Estimated by a model fitted to DFT

1. monoclinic zirconia [P2_1/c], vacancy-Ga pair (V_Zr–Ga_Zr): surrogate HSE06 binding energy (positive if they attract) (Ga_Zr(+1) + v_Zr(0) → Ga_Zr–v_Zr(+1)) 1.22 eV
2. wurtzite zinc oxide [P6_3mc], Y-Na pair (Y_Zn–Na_Zn): ML-predicted HSE06 binding energy (positive if they attract) (Na_Zn(-1) + Y_Zn(+1) → Na_Zn–Y_Zn(0)) 0.5 eV
3. zinc-blende gallium phosphide, Ta_i migration, doubly positive: estimated r2SCAN migration barrier 1.69 eV
4. zinc-blende Si0.5Ge0.5 [F-43m], pair made of a vanadium interstitial defect and Ga substituting for Si, an ordered alloy: surrogate HSE06 binding energy (positive if they attract) (Ga_Si(-1) + vanadium_i(+1) → Ga_Si–vanadium_i(0)) 0.51 eV
5. HfO2 [Pca21], interstitial C next to interstitial H: ML-HSE06 (remark: shallow levels aren't counted) transition level above valence band (+5/+3) 2.84 eV
6. monoclinic gallium oxide, Si-As pair (Si_O–As_Ga): estimated HSE06 (remark: shallow levels aren't counted) transition level above valence band (+6/+4) 1.48 eV
7. corundum alumina, S_i migration, net charge 0: ML-predicted HSE06 migration barrier 1.53 eV
8. h-boron nitride, Hf-C pair (Hf_B–C_B): ML-predicted HSE06 binding energy (positive if they attract) (between neutral defects) 1.26 eV
9. ordered Hf0.5Zr0.5O2 [Pc], La-B pair (La_Hf–B_Zr), an ordered alloy: estimated HSE06 binding energy (positive if they attract) (B_Zr(+1) + La_Hf(0) → B_Zr–La_Hf(+1)) 1.69 eV
10. rutile germanium dioxide [P4_2/mnm], Mg-Hf pair (Mg_Ge–Hf_Ge): ML-estimated HSE06 binding energy (positive if they attract) (Hf_Ge(0) + Mg_Ge(+1) → Hf_Ge–Mg_Ge(+1)) 0.33 eV
11. IGZO [P2/m], Sn-Be pair (Sn_Ga–Be_Zn), an ordered alloy: estimated HSE06 binding energy (positive if they attract) (between neutral defects) 0.11 eV
12. zinc-blende GaAs [F-43m], F on As's site next to P on Ga's site: ML-HSE06 binding energy (positive if they attract) (F_As(0) + P_Ga(0) → F_As–P_Ga(0)) 1.92 eV
13. wurtzite beryllium oxide, vacancy-S pair (V_Be–S_O): surrogate HSE06 binding energy (positive if they attract) (S_O(0) + v_Be(0) → S_O–v_Be(0)) 4.49 eV
14. hexagonal gallium nitride, Cu-In pair (Cu_i–In_Ga): ML-HSE06 binding energy (positive if they attract) (Fermi level at mid-gap) 0.1 eV
15. bixbyite indium oxide, Se_i migration, net charge 0: ML-estimated r2SCAN migration barrier 1.26 eV
16. hafnium silicate [I4_1/amd], Sn-Al pair (Sn_Si–Al_Si): ML-HSE06 binding energy (positive if they attract) (Fermi level at the conduction band's bottom) -0.43 eV